# Properties predicted by machine learning for possibly hypothetical materials

With ML-r²SCAN, we obtain for Ir6Mg2B in No. 225 a transverse sound speed of 2.6 km/s. With ML-r²SCAN+U, we obtain for MoNi5Ba2Rb2O14 in No. 187 a transverse sound speed of 2.6 km/s. Calculations on NbZn2EuSr2O8 in No. 2 with ML-r²SCAN yield a transverse sound speed of 3.1 km/s. With ML-r²SCAN+rVV10, we obtain for Sn17H22N2O2 in No. 1 a transverse sound speed of 1.3 km/s. With ML-r²SCAN+rVV10, we obtain for PaCe3K3S8 in No. 166 a transverse sound speed of 2.4 km/s. With ML-r²SCAN, we obtain for Mo7Tc6Ga8Eu3 in No. 166 a transverse sound speed of 2.5 km/s. With ML-r²SCAN, we obtain for Ra2AgIO6 in No. 38 a transverse sound speed of 2.0 km/s. Calculations on Re4Zn4Mg2Sr2Si11 in No. 44 with ML-r²SCAN yield a transverse sound speed of 3.5 km/s. With ML-r²SCAN, we obtain for W2VSi in No. 123 a transverse sound speed of 3.3 km/s. Calculations on GaSn2ScY in No. 44 with ML-r²SCAN yield a transverse sound speed of 2.3 km/s. Calculations on Ti4GaN2 in P3 with ML-r²SCAN yield a transverse sound speed of 4.6 km/s. With ML-r²SCAN, we obtain for Al2Zr3 in No. 136 a transverse sound speed of 3.5 km/s. Calculations on YCaSr2Te4 in No. 10 with ML-r²SCAN+rVV10 yield a transverse sound speed of 2.3 km/s. Calculations on Pb2RbKBr6 in No. 221 with ML-r²SCAN+rVV10 yield a transverse sound speed of 1.4 km/s. With ML-r²SCAN, we obtain for calcium titanate (CaTiO3) in No. 148 a transverse sound speed of 4.2 km/s. With ML-r²SCAN, we obtain for ScYOSe2 in No. 129 a transverse sound speed of 2.5 km/s. Calculations on CaTi2P4O14 in No. 2 with ML-r²SCAN+U yield a transverse sound speed of 3.8 km/s. With ML-r²SCAN, we obtain for Ba4Pt3 in I-43d a transverse sound speed of 1.3 km/s. With ML-r²SCAN, we obtain for Pt4YAl3 in No. 139 a transverse sound speed of 2.2 km/s. Calculations on Lu9Sc3Te2O24 in Cm with ML-r²SCAN yield a transverse sound speed of 3.1 km/s. With ML-r²SCAN, we obtain for FeLa10Te3As3 in No. 139 a transverse sound speed of 2.1 km/s. Calculations on Bi3In10V2N4 in No. 47 with ML-r²SCAN yield a transverse sound speed of 1.8 km/s. With ML-r²SCAN+rVV10, we obtain for Bi2AgRhBa in No. 129 a transverse sound speed of 1.6 km/s. Calculations on Hf2Sb3S in No. 99 with ML-r²SCAN yield a transverse sound speed of 2.3 km/s. Calculations on LuRu2B2 in I4/mmm with ML-r²SCAN yield a transverse sound speed of 2.7 km/s. Calculations on AlRhLa2 in No. 63 with ML-r²SCAN yield a transverse sound speed of 1.7 km/s. With ML-r²SCAN, we obtain for ZnTbSi2 in No. 63 a transverse sound speed of 2.8 km/s. With ML-r²SCAN, we obtain for GaNa5Ge2 in No. 11 a transverse sound speed of 2.1 km/s. Calculations on Rh8Ni8Cu7GaSc7Tm in No. 216 with ML-r²SCAN yield a transverse sound speed of 2.5 km/s. Calculations on Li2CaSiSe4 in No. 23 with ML-r²SCAN+rVV10 yield a transverse sound speed of 2.2 km/s. With ML-r²SCAN+rVV10, we obtain for Al2ZnTeSe3 in No. 1 a transverse sound speed of 2.4 km/s. Calculations on sodium bismuth sulfide (NaBiS2) in No. 166 with ML-r²SCAN yield a transverse sound speed of 2.3 km/s.